formula  symmetry  theory  lattice vibrational free energy at 50 K [meV/atom]
LaO2SSc  #99  ML-r2SCAN meta-GGA  52.4
BBaNaSe3  #12  ML-r2SCAN+rVV10  34.3
In8S11SrTeY2  #2  ML-r2SCAN+rVV10  30.1
C14La3Y15Zn9  #63  ML-r2SCAN meta-GGA  45.4
AgCo4F7  #44  ML-r2SCAN meta-GGA  43.1
Al2GeMo  #67  ML-r2SCAN meta-GGA  44.2
As2Mn3O8  #14  ML-r2SCAN+U  68.2
GdLuS3  #148  ML-r2SCAN meta-GGA  32.0
AsFSrZn  #129  ML-r2SCAN meta-GGA  30.0
Co2FeSi  Fm-3m  ML-r2SCAN meta-GGA  47.4
V2Ni21B6  Fm-3m  ML-r2SCAN meta-GGA  52.3
B2O6TlY  #148  ML-r2SCAN meta-GGA  91.2
Ba3C2O7SZn  #58  ML-r2SCAN meta-GGA  76.8
Nb3Ru4Zn  #139  ML-r2SCAN meta-GGA  31.4
Ca3SeTe2  #164  ML-r2SCAN+rVV10  24.3
C20Er9Fe5Zr6  #89  ML-r2SCAN meta-GGA  69.0
C8H6N2O  #14  ML-r2SCAN meta-GGA  204.1
NiAuSn  F-43m  ML-r2SCAN meta-GGA  20.4
Au2Ba2P3Rb5  #5  ML-r2SCAN+rVV10  15.9
O12Ru2Y5  #12  ML-r2SCAN meta-GGA  64.9
ordered Rb0.5K0.5CdP  #164  ML-r2SCAN meta-GGA  24.1
C14H12O8Zn2  I41/a  ML-r2SCAN meta-GGA  189.6
BaCaTeS  P-1  ML-r2SCAN meta-GGA  23.2
Ag2Cl14Co4FTi  #2  ML-r2SCAN+U  30.1
Ba3Be2O6  I4/mmm  ML-r2SCAN+U  60.0
Au4Sc  #127  ML-r2SCAN meta-GGA  18.1
Y2O2Se  P-3m1  ML-r2SCAN meta-GGA  48.7
HfN3O4Sc6  #127  ML-r2SCAN meta-GGA  64.1
Mo3O5  #2  ML-r2SCAN+U  69.4
GaSbSe3  #11  ML-r2SCAN+rVV10  23.3
CsScTe2  #166  ML-r2SCAN+rVV10  17.9
Ca2Eu3Os6Sn6  #12  ML-r2SCAN meta-GGA  21.8